Learned estimates of DFT results.

Compound; Symmetry; Functional; Formation energy [eV per atom]
yttrium lutetium oxide (Y3LuO6); Ia-3; ML-HSE06 hybrid DFT; -3.7
Ni2Ga3W(PO4)6; R3; ML-r2SCAN+U; -2.3